Crystal; Space group; System; Functional; Remark; Result
HfTa₂O₇; Ima2; -; ML-r2SCAN+rVV10; -; E_form -3.3 eV/atom
ThSe₂; P-3m1; -; ML-r2SCAN+rVV10; -; conduction-band effective mass 1.1 mₑ
Si(001) with a Ti₃Pt₅ overlayer; -; -; ML-r²SCAN; -; interface energy E_int 0.5 J/m²
amorphous Si71Al29 oxynitride with 29% N; -; -; ML-r2SCAN+rVV10; a learned potential made the glass; density 2.7 g/cc
interface of PbZr₀.₇₅Sn₀.₂₅O₃ with K₀.₅Na₀.₅SbO₃, coherently strained to (001)-oriented NdScO₃; -; -; an ML model of a dielectric-dependent hybrid with spin–orbit coupling; this method failed a lab check; conduction-band edge of K₀.₅Na₀.₅SbO₃ above that of PbZr₀.₇₅Sn₀.₂₅O₃ -2.5 eV
MgTa₂O₆; Pm-3; F-for-O substitution; ML-HSE06; further charges may be stable; E(1+/0) - E_VBM 4.3 eV
YGa₂(10-11) [P6/mmm]/HfZrO₄(001) [P-1] [baddeleyite (001)] interface; -; -; ML-r2SCAN+rVV10; this method failed a lab check; work of separation W_sep 1.4 J/m²
MnIrMg; F-43m; -; ML-r²SCAN; -; compression modulus 125 GPa